Rough figures, taken from calculations and perturbed at random

m-hafnium oxide, Si_Hf–N_i; approximate hybrid DFT (HSE06) (remark: the host may rearrange around Si_Hf–N_i(-3)); ε(-/3-) − E_v 3.97 eV